Formula  Method  Remark  Static relative permittivity εr
Nb–N–H glass (21 at.% Nb, 38 at.% N and 41 at.% H, 2.522 g/cm3)  ML-DFT-r2SCAN  a learned potential made the glass  13.6
amorphous Pd84Nb10Pb6 oxide  ML-DFT-r2SCAN  a learned potential made the glass  17.8
LaScHfOx glass (La:Sc:Hf = 51:25:24)  ML-DFT-r2SCAN  a learned potential made the glass  23.2
AlHfZrOx glass (Al:Hf:Zr = 50:30:20)  ML-DFT-r2SCAN  a learned potential made the glass  14.9
NbBOx glass (Nb:B = 76:24)  ML-DFT-r2SCAN  a learned potential made the glass  18.2
AlHfSrOx glass (Al:Hf:Sr = 77:16:7)  ML-DFT-r2SCAN  a learned potential made the glass  10.5
Ga–Te–Se glass (43 at.% Ga, 36 at.% Te and 21 at.% Se)  ML-DFT-r2SCAN  a learned potential made the glass  14.3
amorphous Ge57Ir23P20 oxide  ML-DFT-r2SCAN  a learned potential made the glass  7.00
As–Sb–Se glass (29 at.% As, 18 at.% Sb and 53 at.% Se)  ML-DFT-r2SCAN  a learned potential made the glass  17.1
amorphous Co61Ta39 oxide  ML-DFT-r2SCAN  a learned potential made the glass  15.9
amorphous Hf64Zr31Ge5 oxide  ML-DFT-r2SCAN  a learned potential made the glass  20.1
Zr-Y-Si-O-N glass (cation ratio Zr:Y:Si = 43:38:19, N/(N+O) = 0.52)  ML-DFT-r2SCAN  a learned potential made the glass  22.1
amorphous Si62Pd13Ta13Sn12 oxide  ML-DFT-r2SCAN  a learned potential made the glass  6.56
TiSrOx glass (Ti:Sr = 82:18)  ML-DFT-r2SCAN  a learned potential made the glass  26.4
Hf-La-O-N glass (cation ratio Hf:La = 84:16, N/(N+O) = 0.4)  ML-DFT-r2SCAN  a learned potential made the glass  24.2
Sc-Si-In-O-N glass (cation ratio Sc:Si:In = 64:22:14, N/(N+O) = 0.23)  ML-DFT-r2SCAN  a learned potential made the glass  17.4
SiGeGaNbOx glass (Si:Ge:Ga:Nb = 37:37:14:12)  ML-DFT-r2SCAN  a learned potential made the glass  6.04
TaYLaOx glass (Ta:Y:La = 38:33:29)  ML-DFT-r2SCAN  a learned potential made the glass  20.9
ScZnOx glass (Sc:Zn = 80:20)  ML-DFT-r2SCAN  a learned potential made the glass  19.3
Si-Al-Mg-Sr-O-N glass (cation ratio Si:Al:Mg:Sr = 45:21:19:15, N/(N+O) = 0.44)  ML-DFT-r2SCAN  a learned potential made the glass  9.5
Al-Si-Hf-O-N glass (cation ratio Al:Si:Hf = 71:22:7, N/(N+O) = 0.6)  ML-DFT-r2SCAN  a learned potential made the glass  10.4
amorphous W5Sb2Se93  ML-DFT-r2SCAN  a learned potential made the glass  9.2
InGaZrOx glass (In:Ga:Zr = 62:27:11)  ML-DFT-r2SCAN  a learned potential made the glass  15.9
SiPAlOx glass (Si:P:Al = 67:19:14)  ML-DFT-r2SCAN  a learned potential made the glass  4.10